Machine-learning estimates, not calculations

1. 4H-SiC (P6_3mc, hexagonal), C_Si–Cl_Si complex: ML-DFT-HSE06 association energy (neutral defects, isolated defects minus complex) 0.83 eV
2. sinoite (Si2N2O), Lu_Si–Li_i complex: ML-predicted DFT-HSE06 (remark: shallow levels aren't counted) (+/0) donor level below the conduction band 5.91 eV
3. ordered Hf0.5Zr0.5O2 (Pc, monoclinic), As_O–In_Hf complex, alloy with ordered site occupancy: ML-estimated DFT-HSE06 (remark: shallow levels aren't counted) (2+/0) transition level above the valence band 2.43 eV
4. c-Si, N_Si–Be_i complex: estimated DFT-HSE06 (remark: shallow levels aren't counted) (+/-) transition level above the valence band 1.02 eV
5. zinc-blende GaP (F-43m), Ca on Ga's site next to Ta on Ga's site: ML-DFT-HSE06 association energy (Ca_Ga^- + Ta_Ga^0 -> (Ca_Ga-Ta_Ga)^-, isolated defects minus complex) 0.11 eV
6. α-GaN, W_Ga–N_i complex: ML-estimated DFT-HSE06 association energy (W_Ga^2+ + N_i^+ -> (W_Ga-N_i)^3+, isolated defects minus complex) -0.06 eV
7. monoclinic HfO2, Fe_Hf–N_O complex: surrogate DFT-HSE06 association energy (Fermi level at the host's own trapped hole's level, isolated defects minus complex) 0.64 eV
8. theta-Al2O3, Ca_Al–Zn_Al complex: ML-predicted DFT-HSE06 association energy (Ca_Al^+ + Zn_Al^+ -> (Ca_Al-Zn_Al)^2+, isolated defects minus complex) 0.12 eV
9. zinc-blende GaAs (F-43m, cubic), Be_Ga–Cd_Ga complex: ML-estimated DFT-HSE06 association energy (Fermi level in the middle of the gap, isolated defects minus complex) -0.24 eV
10. fluorite-type CaF2, interstitial antimony (Sb_i) diffusion, 1- charge state: ML-DFT-r2SCAN migration barrier 0.71 eV
11. beta-Si3N4, Al_Si–Y_Si complex: estimated DFT-HSE06 association energy (Al_Si^0 + Y_Si^0 -> (Al_Si-Y_Si)^0, isolated defects minus complex) 0.52 eV
12. diamond-cubic C, interstitial boron (B_i) diffusion, neutral charge state: ML-DFT-HSE06 migration barrier 1.35 eV
13. β-Ga2O3 (C2/m), Fe on Ga's site next to Ti on Ga's site: surrogate DFT-HSE06 association energy (Fermi level at the host's own trapped hole's level, isolated defects minus complex) -0.23 eV
14. α-quartz SiO2 (P3_221, trigonal), Cu_i–Na_i complex: surrogate DFT-HSE06 association energy (Fermi level at the valence band maximum, isolated defects minus complex) -1.44 eV
15. AlAs (F-43m), Au migration by the interstitial mechanism, zinc-blende, charge -1: ML-DFT-HSE06 migration barrier 0.91 eV
16. zircon-type ZrSiO4, interstitial zinc (Zn_i) diffusion, 2+ charge state: ML-estimated DFT-r2SCAN migration barrier 0.07 eV